Learned estimates of DFT results for materials that may not exist (not calculations).

Br6K2PbSn [R3] / ML-r2SCAN + SOC / linear-in-k valence-band spin-splitting parameter 0.428 eV Å
Au7Cu35Pt21Zn5 [P-3m1] / ML-r²SCAN / max. atomic moment 0.20 μB
Mo6Nb7Ta2Ti [P4/mmm] / ML-r²SCAN / elastic constant C33 319 GPa
MnMo2W2 [C2/m] / ML-r²SCAN / width of the hyperbolic region 0.00 eV
Ba2Ta3AlNO9 [Pbam] / ML-r²SCAN / ratio of bulk modulus to shear modulus 1.8
SrNa2ZnN [P4/mmm] / ML-r2SCAN+rVV10 / Im(ε) at 633 nm 4
NbTcN [P4/mmm] / ML-r²SCAN / E_coh 6.6 eV per atom
Ba2RhS6Zr(010) slab [Pca21] / ML-r2SCAN+U / average surface stress (fxx + fyy)/2 (positive in tension) 0.2 N/m
Ga2S2Se2Zn [P1] / ML-r²SCAN / mean energy of the longitudinal polar phonons 35 meV
Ba7CuPt2Au2 [Cm] / ML-r²SCAN / E_coh with spin-orbit coupling 3.5 eV per atom
Co3Pd [P63/mmc] / ML-r²SCAN / ferromagnetic stabilization energy relative to the lowest competing magnetic order 105 meV per magnetic atom
AcBaBiSTe [I4/mmm] / ML-r2SCAN+rVV10 / E_coh 4.7 eV per atom
MnNi2O4 [Imma] / ML-r2SCAN+U / ferromagnetic stabilization energy relative to the lowest competing magnetic order -49 meV per magnetic atom
B4Mn2Y [Immm] / ML-r²SCAN / intensity reflection coefficient at 550 nm 49 %
CoRuSi2Zr2 [P-4m2] / ML-r²SCAN / average speed of sound 4.0 km s⁻¹
Ge/Al0.25Ga0.75As0.625Sb0.375 heterojunction, strained to GaP (001) / ML-HSE06 + SOC / predicted Eg(Ge) 0.6 eV